According to ML-r2SCAN+rVV10, a film of Ca2V2O7(001) on Bi12SiO20(110) has a minimum distance across the interface d_min of 2.1 Å.
According to ML-r2SCAN, PtZn2Ag (space group Cmmm) has a C12 of 126 GPa.
According to ML-r2SCAN, La2Hf3Al15Ni (space group Pmma, No. 51) has a C13 of 53 GPa.
At the ML-r2SCAN level, Ag2ZnGeSe2S2 (space group Fmm2, No. 42) shows a max. piezo charge constant d (shear mode) of 8 pC/N.
According to ML-r2SCAN, PdAg3Mg (space group Cmcm) has a −ε′/ε″ (633 nm) of 3.0.
According to ML-r2SCAN + spin-orbit coupling, AlNbF6 (space group R-3, No. 148) has a valence-band spin-splitting coefficient α of 0.000 eV Å.
At the ML-r2SCAN+rVV10 level, CuHg2Be2GaTe6 (space group P222_1, No. 17) (T = 300 K) shows a frequency below which phonons contribute 90% of κL of 75 cm⁻¹.
According to ML-r2SCAN, MgPd14In (space group P4/mmm, No. 123) has a crystal density of 11 g/cm³.
According to ML-r2SCAN, La2Pd3Sn5 (space group Ibam, No. 72) has a C13 of 69 GPa.
According to ML-r2SCAN+rVV10, Cs3TaCl7 (space group Pmna, No. 53) has a formation energy per atom including spin-orbit coupling of -2.1 eV/atom.
At the ML-r2SCAN+rVV10 level, Np2Pd (space group Cmcm, No. 63) shows a Fermi-level spin polarization magnitude of 1 %.
At the ML-r2SCAN level, Y3Si9Ir2Rh35 (space group P2_1/m, No. 11) shows a speed of sound (longitudinal) of 5.8 km/s.